Properties predicted by machine learning for real and hypothetical materials (not simulated directly):

We ran an ML model of the study of adsorption in HSE06+D4 (starting from r2SCAN's structures) on the (103) surface of TiSiAs (P4/nmm, #129) and found that its ΔE_Cl* (HSE06+D4) is -1.8 eV.

We ran ML-RPBE on the (100) surface of Fe3Sb2N2 (P4_2/nmc, #137) and found that its DFT-RPBE adsorption energy E_ads of O is 0.5 eV.

We ran an ML model of the study of adsorption in HSE06 (starting from r2SCAN's structures) on the (110) surface of VRh4Al3 (Im-3m, #229) and found that its S adsorption energy (HSE06) is -2.2 eV.

We ran ML-r2SCAN on the (20-21) surface of Ge4W3N9 (P-6m2, #187) and found that its r²SCAN adsorption energy of F is -1.6 eV.

When the (010) surface of NbLa (Cmmm, #65) is calculated with an ML model of the study of adsorption in HSE06+D4 (starting from r2SCAN+rVV10's structures), the ΔE_H* (HSE06+D4) is -0.9 eV.

When the (40-1) surface of Y5GaSiS3 (Cm, #8) is calculated with ML-RPBE, the RPBE adsorption energy of OH is -1.4 eV.

When the (0001) surface of Hf6Ta9Sn16RhC6 (P-6, #174) is calculated with ML-RPBE, the RPBE adsorption energy of CO is -0.4 eV.

When the (010) surface of MoC (P2_1/c, #14) is calculated with an ML model of the study of adsorption in HSE06+D4 (starting from r2SCAN's structures), the ΔE_O* (HSE06+D4) is -1.3 eV.

When the (112) surface of TiGaIn2 (I4/mmm, #139) is calculated with ML-RPBE, the DFT-RPBE adsorption energy E_ads of H is -0.1 eV.

We ran an ML model of the study of adsorption in HSE06 (starting from r2SCAN's structures) on the (0001) surface of YAlSi2 (P-3m1, #164) and found that its HSE06 adsorption energy of CO is -0.5 eV.

We ran an ML model of the study of adsorption in HSE06+D4 (starting from r2SCAN's structures) on the (001) surface of LaO2 (P2221) and found that its OH adsorption energy (HSE06+D4) is 1.2 eV.

We ran ML-RPBE on the (211) surface of Zr6AuCu (Pm-3) and found that its DFT-RPBE adsorption energy E_ads of O is -3.1 eV.